Learned estimates of DFT results for possibly hypothetical materials (not calculations).

TaN(10-11) (P-6m2)/ZrO2(001) (P42/nmc) interface by ML-r2SCAN+rVV10 with HSE06 band edges (remark: this method failed a lab check) => Ec − EF at the interface 0.99 eV
NbP(001) (I41md)/HfS3(001) (P21/m) interface by ML-r2SCAN+rVV10 with HSE06 band edges (remark: this method failed a lab check) => Ec − EF at the interface 0.12 eV
Pm-3m RuAl(100) on Fm-3m SrTe(100) by ML-r2SCAN+rVV10 with HSE06 band edges (remark: this method failed a lab check) => Ec − EF at the interface 0.53 eV
Hf3Al3C5(0001) (P63/mmc)/BaZrN2(001) (P4/nmm) interface by ML-r2SCAN+rVV10 with HSE06 band edges (remark: this method failed a lab check) => Ec − EF at the interface 0.06 eV
Bi(01-12) (R-3m)/ScAuSn(110) (F-43m) interface by ML-r2SCAN+rVV10 with HSE06 band edges (remark: this method failed a lab check) => Ec − EF at the interface 0.22 eV
Fd-3m LaPt2(110) on Pnma SrCaSi(100) by ML-r2SCAN+rVV10 with HSE06 band edges (remark: this method failed a lab check) => Ec − EF at the interface 0.30 eV
AcH2(110) (Fm-3m)/YAlO3(100) (Pnma) interface by ML-r2SCAN+rVV10 with HSE06 band edges (remark: this method failed a lab check) => Ec − EF at the interface 2.06 eV
LaZn5(10-10) (P6/mmm)/BaMg2As2(10-11) (P-3m1) interface by ML-r2SCAN+rVV10 with HSE06 band edges (remark: this method failed a lab check) => Ec − EF at the interface 0.47 eV
NiSi2(110) (Fm-3m)/Na3AgO2(001) (Ibam) interface by ML-r2SCAN+rVV10 with HSE06 band edges (remark: this method failed a lab check) => Ec − EF at the interface 1.81 eV
NiSi2(110) (Fm-3m)/TiO2(100) (P42/mnm) interface by ML-r2SCAN+rVV10 with HSE06 band edges (remark: this method failed a lab check) => Ec − EF at the interface 0.44 eV
Nb3Sn(111) (Pm-3n)/Cd2GeAs4(100) (Pnma) interface, fit 2 by ML-r2SCAN+rVV10 with HSE06 band edges (remark: this method failed a lab check) => Ec − EF at the interface 0.51 eV
PtAl(100) (P213)/SiO2(001) (P41212) interface by ML-r2SCAN+rVV10 with HSE06 band edges (remark: this method failed a lab check) => Ec − EF at the interface 3.40 eV
TiW(111) (Fd-3m) [bcc (111)]/PbS(110) (Fm-3m) interface by ML-r2SCAN+rVV10 with HSE06 band edges (remark: this method failed a lab check) => Ec − EF at the interface -0.06 eV
Cu(111) (Fm-3m)/RuGe(100) (P213) interface by ML-r2SCAN+rVV10 with HSE06 band edges (remark: this method failed a lab check) => Ec − EF at the interface 0.36 eV
I-4 Ni3P(101) on P-3m1 SrMg2As2(0001) by ML-r2SCAN+rVV10 with HSE06 band edges (remark: this method failed a lab check) => Ec − EF at the interface 0.89 eV
Pm-3m LaSn3(111) on P21/c TaON(111) by ML-r2SCAN+rVV10 with HSE06 band edges (remark: this method failed a lab check) => Ec − EF at the interface 0.37 eV